Learned estimates of DFT results for materials that may not exist (not calculations):

Si–Y–La–O–N glass (26.3 at.% Si, 7.4 at.% Y, 3.3 at.% La, 51.7 at.% O and 11.3 at.% N) by ML-r2SCAN (remark: a learned potential made the glass) -> static dielectric constant 9.4
Al20.9W9.4Zr3.4O66.3 glass by ML-r2SCAN (remark: a learned potential made the glass) -> static dielectric constant 9.9
amorphous Y82Nb18 oxide by ML-r2SCAN (remark: a learned potential made the glass) -> static dielectric constant 20.3
Si27B6.2Al1.4O65.4 glass by ML-r2SCAN (remark: a learned potential made the glass) -> static dielectric constant 3.76
amorphous Hf84Si12Ta4 oxide by ML-r2SCAN (remark: a learned potential made the glass) -> static dielectric constant 16.8
TiAgS glass (atomic ratio Ti:Ag:S = 45:28:27) by ML-r2SCAN (remark: a learned potential made the glass) -> static dielectric constant 19.2
Al23.2Si12.7B1.5O62.5 glass by ML-r2SCAN (remark: a learned potential made the glass) -> static dielectric constant 6.47
Si–Sr–O–N glass (28.9 at.% Si, 9.6 at.% Sr, 49.1 at.% O and 12.3 at.% N) by ML-r2SCAN (remark: a learned potential made the glass) -> static dielectric constant 7.5
amorphous In45Li33La22 oxide by ML-r2SCAN (remark: a learned potential made the glass) -> static dielectric constant 16.8
Ta16.2Zr8.6Al7O68.2 glass by ML-r2SCAN (remark: a learned potential made the glass) -> static dielectric constant 17.1
amorphous Al27Sb6Se67 by ML-r2SCAN (remark: a learned potential made the glass) -> static dielectric constant 11.1
Zn35.9Ga4.6Zr3.7Sn1.8O53.9 glass by ML-r2SCAN (remark: a learned potential made the glass) -> static dielectric constant 13.8
SbTeS glass (atomic ratio Sb:Te:S = 48:28:24) by ML-r2SCAN (remark: a learned potential made the glass) -> static dielectric constant 38.0
Al15.1Hf9.6Nb9.6O65.8 glass by ML-r2SCAN (remark: a learned potential made the glass) -> static dielectric constant 15.3
Zr31.9B1.7O66.4 glass by ML-r2SCAN (remark: a learned potential made the glass) -> static dielectric constant 23.5
amorphous Hf53Zr38K6Si3 oxide by ML-r2SCAN (remark: a learned potential made the glass) -> static dielectric constant 19.4
Hf25.9Ta4La3.3O66.8 glass by ML-r2SCAN (remark: a learned potential made the glass) -> static dielectric constant 19.9
Ta20Ge6.4Pb5.4O68.2 glass by ML-r2SCAN (remark: a learned potential made the glass) -> static dielectric constant 16.6
Hf15Si10.8Y5.2B3.8O65.2 glass by ML-r2SCAN (remark: a learned potential made the glass) -> static dielectric constant 11.5
a-Zn–Al–Nb–O (26.5 at.% Zn, 9.8 at.% Al, 6.4 at.% Nb and 57.3 at.% O) by ML-r2SCAN (remark: a learned potential made the glass) -> static dielectric constant 14.0
Si–Ca–O–N glass (28.8 at.% Si, 10.1 at.% Ca, 47.6 at.% O and 13.4 at.% N) by ML-r2SCAN (remark: a learned potential made the glass) -> static dielectric constant 7.5
amorphous Zr42Hf40Lu13Ti5 oxide by ML-r2SCAN (remark: a learned potential made the glass) -> static dielectric constant 20.8
amorphous Co44Al28Si28 oxide by ML-r2SCAN (remark: a learned potential made the glass) -> static dielectric constant 8.2
SiTeSe glass (atomic ratio Si:Te:Se = 52:13:35) by ML-r2SCAN (remark: a learned potential made the glass) -> static dielectric constant 9.0